| crystal | symmetry | system | theory | remark | result |
|---|---|---|---|---|---|
| hexagonal HfB2 (10-11)/tetragonal ZrO2 (001) Schottky contact | - | - | ML-r2SCAN+rVV10 with HSE06 band edges | this method failed a lab check | electron barrier 1.3 eV |
| monoclinic SnTeO4F2 | P2/c | - | ML-r2SCAN+rVV10 | - | formation energy -1.7 eV per atom |
| Sr2AlGaBi2B4O14 | Cmm2 | - | ML-DFT (r2SCAN) | - | hole mass 5 m_e |
| glassy Ge43Ga9S48 | - | - | ML-r2SCAN+D3 | a learned potential made the glass | predicted gap without tail states 1.6 eV |
| tetragonal Sr2ZnAu7 (100) surface | P4mm | - | ML-DFT (r2SCAN) | - | surface energy 0.7 J/m² |
| triclinic (NH4)2ZrP4O13 | P-1 | - | ML-r2SCAN+rVV10 | - | electron effective mass 13 electron masses |
| hexagonal Tc (10-11)/wurtz-stannite Cu2CdSiSe4 (110) Schottky contact | - | - | ML-r2SCAN+rVV10 with HSE06 band edges | this method failed a lab check | electron barrier 0.5 eV |
| tetragonal Ag2BeSiTe4 | I-42m | - | ML-hybrid DFT (HSE06) | - | predicted band gap 0.8 eV |
| Sr5B4TeS14 | P4/mnc | - | ML-DFT (r2SCAN) | without LO-TO splitting | highest zone-center phonon 897 cm⁻¹ |
| rock salt-type SrO (001) with an Al (001) overlayer | - | - | ML-r2SCAN+rVV10 with HSE06 band edges | - | electron barrier 1.4 eV |
| orthorhombic Sb2AgAl2 | Immm | - | ML-DFT (r2SCAN) | - | bulk modulus 59 GPa |
| tetragonal BaO2 (001)/cubic AlP (100) interface | - | - | ML-r2SCAN+rVV10 with HSE06 band edges | - | valence offset (film less substrate) -0.7 eV |
| hexagonal Ba2PtO4 (10-10) surface | P-62m | - | ML-DFT (r2SCAN) | - | ionization energy 2.5 eV |
| monoclinic KCaBS3 (021) surface | Cc | - | ML-r2SCAN+rVV10 | - | surface energy 0.5 J/m² |
| tetragonal Zr2In7Ga8Ag4 | P4_2mc | - | ML-r2SCAN, quasi-harmonic to first order | - | mean linear thermal expansion at 300 K by r2SCAN 17 10⁻⁶/K |
| orthorhombic SrCaPd2 | Amm2 | - | ML-DFT (r2SCAN) | - | mean linear thermal expansion at 300 K 16 ppm/K |
| M-LiTa3O8 (010)/zinc-blende ZnTe (110) | - | - | ML-r2SCAN+rVV10 | this method failed a lab check | work of separation 0.3 J/m² |
| monoclinic BaSr7Sc14Fe2O16 | Pm | - | ML-hybrid DFT (HSE06) | - | predicted band gap 0.0 eV |
| trigonal CaVTeO6 | P-31c | - | ML-r2SCANh | without LO-TO splitting | highest zone-center phonon 736 cm⁻¹ |
| X1 oxyorthosilicate-type La2SiO5 (100) with an AgMg (110) overlayer | - | - | ML-r2SCAN+rVV10 | this method failed a lab check | work of separation 1.0 J/m² |
| ZrO2 with a Co3Ba metal gate | - | - | ML-DFT (r2SCAN) | a learned potential made the glass | unrelaxed work of separation 2.0 J/m² |
| amorphous Mg13Nb48Se39 | - | - | ML-r2SCAN with HSE06's shift | a learned potential made the glass; this method failed a lab check | predicted Tauc gap 2.3 eV |
| triclinic Sr2Y2In4PbAu5 | P1 | - | ML-DFT (r2SCAN) | - | formation energy -0.7 eV per atom |
| trigonal tin dioxide (10-10) surface | P3_121 | from the bulk band edges | ML-hybrid DFT (HSE06) | - | ionization energy 9.7 eV |
| Mg0.5Hg0.5Te/CdTe0.625S0.375 heterojunction on a (110) Zn0.0625Cd0.9375Te substrate | - | - | ML-HSE06 with spin–orbit coupling | this method failed a lab check | electron barrier from the first layer into the second -0.3 eV |
| tetragonal BaB2Te4 | P4/nbm | B-on-Ba antisite, in the growth that favours it most | ML-r2SCAN+rVV10 with HSE06 band edges | further charges may be stable | formation energy with Fermi level in mid gap 2.9 eV |
| YFe2O5 | Cmc21 | (310) surface | ML-r2SCAN+U | - | surface energy 0.9 J/m² |
| glassy Si0.77La0.23O0.665N0.813 | - | - | ML-r2SCAN with HSE06's shift | a learned potential made the glass; this method failed a lab check | predicted Tauc gap 4.6 eV |
| amorphous Cu54Pb33Al13 oxide | - | - | ML-r2SCAN+rVV10 | a learned potential made the glass | density 6.6 g/cm³ |
| tetragonal Sc4RuPd3 | P4/mmm | - | ML-DFT (r2SCAN) | - | bulk modulus 129 GPa |
| glassy 50Al2O3-29.2SiO2-16.9HfO2-3.8La2O3 (mol%) | - | - | ML-r2SCAN+rVV10 | a learned potential made the glass | density 4.0 g/cm³ |
| monoclinic C10H6Cd2O10 | C2/c | Cd vacancy defect | ML-hybrid DFT (HSE06) | further charges may be stable | transition level above valence band (0/-1) 1.3 eV |